Approximate values: calculated results with some random noise added.

In approximate r²SCAN+rVV10 with HSE06 band edges, the CBO (film relative to the substrate) associated with a film of trigonal BaSb₂O₆(101̄2) on orthorhombic Ta₃I₇(001) is about 0.4 eV.
For a P–vacancy defect pair (P_In–V_In) in InP (indium(III) phosphide) (remark: P_In–v_In can rearrange into a lower defect; v_In can rearrange into a lower defect), the Eb for P_In (q = +2) + V_In (q = -2) ⇌ (P_In–V_In) (q = 0) (energy released on pairing) at the approximate DFT (r2SCAN) level of theory is about 1.4 eV.
System: the 2D heterostructure In2Se3-tet/GaSe; functional: approximate r²SCAN+rVV10 with HSE06 band edges; CBO (top layer relative to the bottom layer): about -0.46 eV.
Method: approximate hybrid DFT (HSE06); property: (0/-1) CTL above the VBM; structure: a P–C defect pair (P_Si–Cᵢ) in 4H-silicon carbide; value: about 2.0 eV.
When the 2D heterostructure HfNI/HgI₂ (remark: this method failed a lab check: barrier for holes) is treated with approximate r²SCAN+rVV10 with HSE06 band edges, the VBO (bottom layer relative to the top layer) is -1.22 eV.
The approximate DFT (r2SCAN) functional places the ΔE relative to the closest pair (lowest found, q = 0, d = 4.17 Å) for a N–Si defect pair (N_O–Si_Sc) in bixbyite scandia at 0.7 eV.
The hole injection barrier obtained with approximate r²SCAN+rVV10 with HSE06 band edges for a TaN(112̄0) (P6̄2m) contact to tetragonal SrHBr(001) (remark: this method failed a lab check: a barrier's change between two metals on one substrate) is about 1.54 eV.
The approximate DFT (r2SCAN) functional places the E(Si site, interior of Si) − E(main interface site) for an interfacial Pb_Ge or Pb_Si defect in the Si₀.₇₅Ge₀.₂₅/Si(110) heterostructure (sheet concentration of 1.19×10¹⁴ atoms/cm²) (remark: the alloy is an ordered stand-in) at 0.0 eV.
